Machine-learning estimates, not calculations

| compound | theory | remark | work of separation [J/m²] |
|---|---|---|---|
| tetragonal BaTiO$_{3}$(110)/TiS$_{3}$(001) interface | ML-r2SCAN+rVV10 | - | 0.3 |
| LaZn(110)/Cu$_{3}$Al(100) interface | ML-r2SCAN+rVV10 | - | 2.4 |
| Ta$_{2}$GaC(0001)/CaMg$_{2}$N$_{2}$(0001) interface | ML-r2SCAN+rVV10 | this method failed a lab check: work of separation | 1.4 |
| WC(10$\bar{1}$0)/CdF$_{2}$(110) interface | ML-r2SCAN+rVV10 | this method failed a lab check: work of separation | 0.8 |
| NaO(0001)/Ba$_{2}$BiSbO$_{6}$(0001) interface | ML-r2SCAN+rVV10 | - | 1.2 |
| PbZrO$_{3}$(001)/Ba$_{2}$In$_{2}$O$_{5}$(100) interface | ML-r2SCAN+rVV10 | - | 2.1 |
| CuGaSe$_{2}$(110)/Ge(100) interface | ML-r2SCAN+rVV10 | - | 0.8 |
| W(110)–α-MoB-structured WB(110) interface | ML-r2SCAN+rVV10 | this method has passed no lab check, and failed one on pairs that react | 5 |
| Ga(010)–Ti-ended 211 MAX-structured Ti$_{2}$AlN(0001) interface | ML-r2SCAN+rVV10 | this method has passed no lab check, and failed one on pairs that react | 3.9 |
| ScNi$_{2}$(100)/CaZnF$_{4}$(001) interface | ML-r2SCAN+rVV10 | this method failed a lab check: work of separation | 1.8 |
| CuZn(110)–rock salt-structured TiC(001) interface | ML-r2SCAN+rVV10 | this method has passed no lab check, and failed one on pairs that react | 2.3 |
| cubic La(111)/RbN$_{3}$(100) interface | ML-r2SCAN+rVV10 | this method failed a lab check: work of separation | 0.8 |
| CoGa$_{3}$(001)/PbZrO$_{3}$(001) interface | ML-r2SCAN+rVV10 | this method failed a lab check: work of separation | 1.4 |
| Tl(0001) on YOF(0001) (rhombohedral oxyfluoride structure) | ML-r2SCAN+rVV10 | this method failed a lab check: a work of adhesion's change between two substrates | 0.4 |
| P4/nmm BaHI(001) on R3m InSe(0001) | ML-r2SCAN+rVV10 | - | 0.2 |
| LaTe(100)/Mo$_{2}$B(101) interface | ML-r2SCAN+rVV10 | - | 2.3 |
| Os(0001)/Pd$_{3}$Sn(111) interface | ML-r2SCAN+rVV10 | - | 3.9 |
| Ti$_{3}$Al(0001)/Ni(111) interface | ML-r2SCAN+rVV10 | - | 5.1 |
| VRh$_{3}$(100)/SrTiO$_{3}$(110) interface | ML-r2SCAN+rVV10 | this method failed a lab check: work of separation | 2.1 |
| TmTl(111)/trigonal La$_{2}$O$_{3}$(0001) interface | ML-r2SCAN+rVV10 | this method failed a lab check: work of separation | 1.4 |
| Zn(0001)/Ba$_{2}$PCl(10$\bar{1}$4) interface | ML-r2SCAN+rVV10 | this method failed a lab check: work of separation | 0.9 |
| AlInN$_{2}$(100) [wurtzite (11-20)]/Sr$_{2}$TiO$_{4}$(001) interface | ML-r2SCAN+rVV10 | - | 2.4 |
| TbMg(100)/NdS(100) interface | ML-r2SCAN+rVV10 | - | 1.5 |
| Ti(10$\bar{1}$1)/SiO$_{2}$(100) (I$\bar{4}$2d) interface | ML-r2SCAN+rVV10 | this method failed a lab check: work of separation | 3.1 |